The (100) surface of orthorhombic Sr2GaCuSn9 in Amm2, #38 was studied in ML-r2SCAN+rVV10, where its work function equals 3.83 eV.

Within ML-r²SCAN, amorphous Si0.54Y0.46O1.52N0.17 (remark: a learned potential made the glass) is found to have a static dielectric constant of 10.9.

HfO2 covered by NbOs was studied in ML-r²SCAN (remark: a learned potential made the glass), where its unrelaxed work of separation equals 3.14 J/m².

AlAs0.875Sb0.125/In0.1875Ga0.8125As0.625Sb0.375 on In0.1875Al0.8125As0.8125Sb0.1875(001) was studied in ML-HSE06 + spin-orbit coupling (remark: this method failed a lab check), where its electron barrier from the first layer into the second equals -0.29 eV.